Machine-learning estimates for real and hypothetical materials (not first-principles results):

Within ML-DFT-r2SCAN, Ti3Rh2Cu [P4/mmm] is found to have a plasma frequency of 3.90 eV.

Sn3Ge2Se6 [No. 166] was studied in ML-DFT-HSE06, where its predicted band gap equals 0.00 eV.

Li2Ni4GaAl [No. 123] was studied in ML-DFT-r2SCAN, where its formation energy equals -0.33 eV/atom.

La2Ir3CuSn4 [No. 115] was studied in ML-DFT-r2SCAN, where its plasma frequency equals 3.93 eV.

Within ML-DFT-HSE06, amorphous Al15.7Si13.4Sc8.2O62.7 (remark: a learned potential made the glass) is found to have a predicted gap with tail states of 5.55 eV.

Within ML-DFT-r2SCAN, the Hf5Nb2Si4Mo5Rh (0001) surface [No. 162] is found to have a work function of 3.70 eV.

MgCrN2 [No. 15] was studied in ML-DFT-r2SCAN, where its formation energy equals -0.82 eV/atom.

Within ML-HSEsol, Al32BiSb15As16 [No. 82] is found to have a predicted band gap of 1.47 eV.

Within ML-DFT-HSE06, Dy2(SeO4)3 [No. 60] is found to have a static dielectric constant of 6.28.

CaSe (calcium selenide) [No. 194] was studied in ML-DFT-r2SCAN, where its electronic permittivity equals 4.94.

Within ML-r2SCAN+rVV10, Ti2Ni3S3 [No. 129] is found to have a formation energy of -0.94 eV/atom.

Al on Sb's site in CsSbH2Cl8 [P-1] was studied in ML-DFT-HSE06 (remark: further charges may be stable), where its transition level above valence band (+1/0) equals 0.92 eV.